| Formula | Symmetry | Case | Theory | Remark | Result |
|---|---|---|---|---|---|
| Ni(001)/La2SiO5(100) (X1 oxyorthosilicate structure) | - | - | ML-r²SCAN+rVV10 with HSE06 band edges | - | n-type Schottky barrier height 2.67 eV |
| Si12F14Cl2 | P21/c | - | ML-r²SCAN+rVV10 | - | mh 1.32 m₀ |
| AlGaW4S13 | P63/m | - | ML-r²SCAN+rVV10 | - | enthalpy of formation -0.75 eV/atom |
| BaSrPd5N | I4mm | - | ML-r²SCAN | - | plasma energy ħω_p 2.84 eV |
| c-BN(110)/ZrAl3 interface | - | - | ML-r²SCAN | - | interfacial energy per unit area (γ_int) 3.34 J m-2 |
| Al0.75Ga0.25P0.625Sb0.375/HgxZn1−xS (x = 0.375) heterojunction, strained to ZnS (001) | - | - | ML-HSE06+SOC | this method failed a lab check | valence band discontinuity ΔEv (positive if higher in Al0.75Ga0.25P0.625Sb0.375) 1.36 eV |
| SnTi2O6 | C2/m | Cl on O's site | ML-r²SCAN with HSE06 band edges | further charges may be stable | trap level Et − Ev (+/0) 3.48 eV |
| CsGdBeHg5Te8 | I-4 | - | ML-HSE06+D3 | - | estimated Eg 1.22 eV |
| amorphous Hf66Ta25B9 oxide | - | - | ML-r²SCAN+rVV10 | a learned potential made the glass | density 8.54 g/cm³ |
| Cd0.3125Mg0.6875S0.5625Te0.4375/InxAl1−xAs (x = 0.75) heterojunction, strained to InAs (001) | - | - | ML-HSE06+SOC | this method failed a lab check | conduction band discontinuity ΔEc (positive if higher in In0.75Al0.25As) -0.82 eV |
| Ni4Ga3Sb | R3 | - | ML-r²SCAN | - | resistivity ρ at 300 K 18.3 uOhm cm |
| Al15C8SbS8 | C2 | temperature: 300 | ML-r²SCAN | - | r2SCAN-BTE orientationally averaged lattice thermal conductivity at room temperature in the isotopically pure limit 19.3 W/(m·K) |
| TiN(110) contact to 1L SnS2 | - | - | ML-r²SCAN+rVV10 | - | unrelaxed work of separation W_sep 4.40 J m-2 |
| Mn7Cu2Ag14Se22S7 | C2/m | - | ML-r²SCAN+rVV10 | - | enthalpy of formation -0.33 eV/atom |
| Er2SiO5 | P21/c | (011) face | ML-r²SCAN | 4f levels left out | ionization potential (IP) 6.62 eV |
| BAs | F-43m | As interstitial (As_i) | ML-r²SCAN with HSE06 band edges | further charges may be stable | trap level Et − Ev (+/0) 0.47 eV |
| LiMg2AlPo4 | I-42m | (103) face | ML-r²SCAN+rVV10 | - | ionization potential (IP) 5.22 eV |
| WMoS4 | Amm2 | Fe dopant on a W site (Fe_W), Δμ at the growth limit of lowest defect ΔHf | ML-r²SCAN+rVV10 with HSE06 band edges | further charges may be stable | midgap formation energy 2.12 eV |
| Zr2Ni on ZnSe(001) | - | - | ML-r²SCAN with HSE06 band edges | this method failed a lab check | n-type Schottky barrier height 0.97 eV |
| amorphous Nb47Hf46Lu7 oxynitride with 15% N | - | - | ML-r²SCAN+rVV10 | a learned potential made the glass | density 7.27 g/cm³ |
| Zr3TiO | Pm-3m | - | ML-r²SCAN+rVV10 | - | enthalpy of formation -1.17 eV/atom |
| Ce6WO12 | R-3 | - | ML-r²SCAN | - | estimated Eg 0.00 eV |
| amorphous Ge22Si9Y15Te50Se4 | - | - | ML-HSE | a learned potential made the glass | estimated band gap Eg excluding band-tail states 1.72 eV |
| SbGeS3 | C2/m | - | ML-r²SCAN and r²SCAN+rVV10 | - | electronic contribution to the dielectric constant 9.8 |